formula, symmetry, system, method, remark, result
monoclinic P4Si7, "C2/m, monoclinic", -, ML-r²SCAN, -, formation enthalpy -0.10 eV atom⁻¹
cubic wolfram, "Pm-3n, cubic", dilute limit of V doping, ML-r²SCAN, -, enthalpy of dissolution of the solute from its elemental form -0.16 eV
"Ta–Si–Sb–Te glass (9 at.% Ta, 16 at.% Si, 8 at.% Sb and 67 at.% Te)", -, -, ML-r²SCAN with HSE06's shift, a learned potential made the glass; this method failed a lab check, estimated Tauc gap energy ET 0.96 eV
GaN(0001)/PdPb2 interface, -, -, ML-r²SCAN with HSE06 band edges, this method failed a lab check, Ec − EF at the interface 0.75 eV